However they are worded, all statements below give machine-learned estimates of the named method's results, not calculations or measurements. Some random noise has been added.

[ML-estimated HSE06] The neutral-pair binding energy for substitutional Zr on the Ge site with P on the Si sublattice as its nearest neighbour in SiGe (F-43m) is about 1.3 eV.
Our ML-estimated r2SCAN estimate of the bulk-to-interface segregation energy for In on a host lattice site at an interface site in the amorphous Al2Mg2O5/Si(001) stack (remark: an idealized interface; a learned potential made the glass) is -0.3 eV.
As for the dopant-decorated vacancy SnV in germanium after capturing the Ag interstitial, the trap binding energy (last interstitial only, all species neutral, positive if trapped) with ML-estimated HSE06 comes out at 3.0 eV.
The ML-estimated HSE06 prediction for the pair binding energy of the W_i defect and C at an interstitial site in adjacent positions in the zinc-blende CdTe lattice (remark: all defects neutral) is 4.7 eV.
For reference, the ML-estimated HSE06 defect-defect binding energy for Sr occupying one Ge site with the B_i defect as its nearest neighbour in SiGe (F-43m) (remark: all defects neutral) is 3.9 eV.
The ML-estimated r2SCAN value of the interfacial work of separation for the Au(111)-on-rock salt-type NbC(110) interface carrying 4.0 atoms/nm² of F (remark: not checked against measurements) is 1.1 J/m².
The value we adopt for the ML-estimated r2SCAN+rVV10 relaxed work of separation (cost per unit area of detaching the film, with the impurity on the more favourable face) of a layer of Ag(111) on a substrate of matlockite-type LaOBr(001) with 8.2 atoms/nm² of Ti sandwiched between them (remark: this method failed a lab check: a work of adhesion's change between two substrates) is 0.91 J/m².
For a system consisting of the 1NN complex of substitutional H on the O site with the B-on-Be substitution in BeO (remark: all defects neutral), the ML-estimated HSE06 binding energy is 3.7 eV.
For the Mg-on-Si substitution at the Si(110) face beneath a layer of ZrH (remark: an idealized interface), ML-estimated r2SCAN gives the best-site segregation energy as -3.23 eV.
According to ML-estimated r2SCAN, the solute segregation energy (energy with the dopant at its preferred interface site less that with it in the semiconductor) for the Sn-on-Ge substitution at the interface of Pd2Si on Ge(111) (remark: an idealized interface) equals about -0.5 eV.
With exchange and correlation described by ML-estimated r2SCAN, the segregation energy (minimum dopant energy over interface sites minus its energy within the semiconductor) for a single Pd interstitial at the Si(110) face beneath a layer of Nb2Se3 (relaxed from COD 2107255) (remark: an idealized interface) is -1.1 eV.
For reference, the ML-estimated HSE06 defect-defect binding energy for an extra Li atom between lattice sites as a nearest neighbour of the As_Ca substitutional defect in fluorite CaF2 (remark: all defects neutral) is about 1.3 eV.
For the pair binding energy (energy of the isolated neutral defects minus that of the neutral pair) of Se occupying one Ge site and one N atom in place of a host Ge atom in adjacent positions in the Ge lattice, ML-estimated HSE06 yields 2.39 eV.
The ML-estimated r2SCAN+rVV10 number for the interfacial work of separation (both surfaces relaxed, impurity retained by the one that binds it more strongly) of Sn(100) bonded to fluorite-type CaF2(111) with 6.1 atoms/nm² of B in between (remark: this method failed a lab check: a work of adhesion's change between two substrates) is 0.2 J/m2.
Modelling zinc-blende BAs with the Li interstitial sitting right next to Sb at a site normally held by As with ML-estimated HSE06, one finds that the binding energy (energy released when two neutral defects form a neutral pair) is about 0.52 eV.
[ML-estimated HSE06] The defect-pair binding energy (all species neutral, positive for attraction) for the nearest-neighbour pair of the Nb_B substitutional defect and La at a site normally held by B in BN (F-43m) is about 0.6 eV.
